# A fitted model's guesses for known or invented materials (not simulated directly)

When rhombohedral Bi3HgGa3CrTiS2 (#146) is calculated with ML-r2SCAN+rVV10, the ΔH_f is -0.32 eV per atom.

We ran ML-r2SCAN+rVV10 on ScTiSn (C2/m) and found that its ΔH_f is -0.52 eV per atom.

When amorphous Ge45Sb26S29 is calculated with ML-DFT-r2SCAN (remark: a learned potential made the glass), the static relative permittivity is 25.9.

When cubic AlZn2SrGe (#216) is calculated with ML-DFT-r2SCAN, the ΔH_f is -0.21 eV per atom.

When In6Au5Sn (Immm) is calculated with ML-DFT-r2SCAN, the Drude plasma energy ħΩ_p is 7.15 eV.

We ran ML-r2SCAN+rVV10 on triclinic SiAs2O7 (#1) and found that its ΔH_f is -1.73 eV per atom.

When the W2C(101)–Tl(0001) interface is calculated with ML-r2SCAN+rVV10 (remark: this method failed a lab check), the work of separation is 1.88 J m-2.

When the neutral V_Eu defect in hexagonal Au5Eu (#191) (Eu-rich conditions) is calculated with ML-DFT-r2SCAN, the defect formation energy is 3.27 eV.